Estimates, from a fitted model

Recall that the ML-estimated bandgap of CuCrTm$_{2}$I$_{2}$O$_{6}$ is 1.64 electron-volts.
Recall that the ML-estimated refractive index of Cl$_{4}$CuH$_{12}$N$_{2}$S$_{2}$ is 1.74.
Recall that the ML-estimated bandgap of Cu$_{2}$CdO$_{2}$ (Pnma, No. 62) is 1.98 electron-volts.
Recall that the ML-estimated bandgap of Mn$_{5}$C$_{4}$Cl$_{2}$O$_{12}$ is 4.68 electron-volts.
Recall that the ML-estimated bandgap of LaGaMn2O5 is 2.24 electron-volts.
Recall that the ML-estimated zero-frequency dielectric constant of LaBi2BrO4 is 30.7.
Recall that the ML-estimated bandgap of Al$_{4}$Ba$_{6}$Te$_{4}$SeS$_{7}$ is 2.66 electron-volts.
Recall that the ML-estimated bandgap of Ge$_{0.6}$Os$_{0.4}$S$_{2}$ is 1.92 electron-volts.
Recall that the ML-estimated bandgap of FeGe$_{3}$Sb$_{3}$ is 1.56 electron-volts.
Recall that the ML-estimated bulk modulus of IrPrP$_{3}$ is 200 GPa.
Recall that the ML-estimated bulk modulus of YbSb2Se4 is 50 GPa.
Recall that the ML-estimated bulk modulus of NdNaGe$_{2}$O$_{6}$ is 90 GPa.
Recall that the ML-estimated highest zone-centre phonon frequency of La$_{2}$Ni$_{2}$Li$_{0.6}$I$_{0.4}$ is 310 cm^-1.
Recall that the ML-estimated bulk modulus of Ca$_{2}$Ge$_{0.92}$Si$_{0.08}$ is 30 GPa.
Recall that the ML-estimated bulk modulus of Tl$_{1.17}$Cd$_{0.83}$Mn$_{2}$O$_{7}$ is 42 GPa.
Recall that the ML-estimated bulk modulus of tricobalt phosphide (Co$_{3}$P) is 190 GPa.